# Estimates from a network trained on simulations for materials that may not exist (not first-principles results)

crystal  symmetry  theory  longitudinal wave velocity [km/s]
Sn3AuLa2  Fmmm  ML-DFT (r2SCAN)  3.67
Tl3Sc(AsO4)4  C2/m  ML-DFT (r2SCAN)  4.76
NdMgAl11O19  P63mc  ML-DFT (r2SCAN)  9.28
Mg2Ni9Zn  P4/mmm  ML-DFT (r2SCAN)  5.88
ZrLi2SO5  P4/nmm  ML-DFT (r2SCAN)  6.84
GaZr2N  Fd-3m  ML-DFT (r2SCAN)  6.28
Zn7Ca4Sr2Ba14Ge  Pmm2  ML-DFT (r2SCAN)  2.60
Cu2BaP2Se6  P-1  ML-r2SCAN+rVV10  3.04
BaLaMg4Zn7Au3  Amm2  ML-DFT (r2SCAN)  3.70
AgInPo2  Pmna  ML-DFT (r2SCAN)  2.49
Cd5In2Te8  I-4m2  ML-r2SCAN+rVV10  3.09
InCu2SbPd7  P3  ML-DFT (r2SCAN)  4.37
Gd3SbO3  C2/m  ML-DFT (r2SCAN)  4.50
AlAu3La  Cmme  ML-DFT (r2SCAN)  3.35
C34H32N4O8Zn2  P-1  ML-r2SCAN+rVV10  3.88
BaSi2S4  Pnma  ML-r2SCAN+rVV10  4.23